{"formula": "Tl(0001) in contact with Mg-terminated KMgF3(001)", "xc": "ML-r2SCAN+rVV10", "remark": "this method failed a lab check", "interfacial work of separation [J/m2]": 0.34}
{"formula": "Sr(001) in contact with LaAlO3(10−14)", "xc": "ML-r2SCAN+rVV10", "remark": "this method failed a lab check", "interfacial work of separation [J/m2]": 0.95}
{"formula": "Hf(0001) on AlF3(01−12) (rhombohedral trifluoride structure)", "xc": "ML-r2SCAN+rVV10", "remark": "this method failed a lab check", "interfacial work of separation [J/m2]": 1.25}
{"formula": "Ti(0001) in contact with RuO2(110)", "xc": "ML-r2SCAN+rVV10", "remark": "this method failed a lab check", "interfacial work of separation [J/m2]": 6.02}
{"formula": "Ni(001) in contact with Mo2C(101)", "xc": "ML-r2SCAN+rVV10", "remark": "this method failed a lab check", "interfacial work of separation [J/m2]": 4.32}
{"formula": "Zn(0001) in contact with Ti-terminated Ti2AlC(0001)", "xc": "ML-r2SCAN+rVV10", "remark": "this method failed a lab check", "interfacial work of separation [J/m2]": 3.52}
{"formula": "RuAl(110) on Ta-ended TaN(10−12) (tungsten carbide structure)", "xc": "ML-r2SCAN+rVV10", "remark": "this method failed a lab check", "interfacial work of separation [J/m2]": 4.29}
{"formula": "Sr(001) on CaWO4(001) (scheelite structure)", "xc": "ML-r2SCAN+rVV10", "remark": "this method failed a lab check", "interfacial work of separation [J/m2]": 0.89}
{"formula": "CuZn(110) in contact with B-terminated ZrB2(0001)", "xc": "ML-r2SCAN+rVV10", "remark": "this method failed a lab check", "interfacial work of separation [J/m2]": 3.77}
{"formula": "CuAu(101) in contact with MgAl2O4(001)", "xc": "ML-r2SCAN+rVV10", "remark": "this method failed a lab check", "interfacial work of separation [J/m2]": 0.72}
{"formula": "AgMg(110) in contact with RuB2(210)", "xc": "ML-r2SCAN+rVV10", "remark": "this method failed a lab check", "interfacial work of separation [J/m2]": 2.51}
{"formula": "Ta(110) on W2C(101) (ζ-Fe2N structure)", "xc": "ML-r2SCAN+rVV10", "remark": "this method failed a lab check", "interfacial work of separation [J/m2]": 5.05}
{"formula": "Al3Sc(111) in contact with LaInO3(001)", "xc": "ML-r2SCAN+rVV10", "remark": "this method failed a lab check", "interfacial work of separation [J/m2]": 2.03}
{"formula": "Pt(001) in contact with OsO2(110)", "xc": "ML-r2SCAN+rVV10", "remark": "this method failed a lab check", "interfacial work of separation [J/m2]": 2.16}
{"formula": "Y(0001) in contact with IrSi(011)", "xc": "ML-r2SCAN+rVV10", "remark": "this method failed a lab check", "interfacial work of separation [J/m2]": 3.83}
{"formula": "TiN(001) on BaO-ended BaSnO3(001) (cubic perovskite structure)", "xc": "ML-r2SCAN+rVV10", "remark": "this method failed a lab check", "interfacial work of separation [J/m2]": 0.70}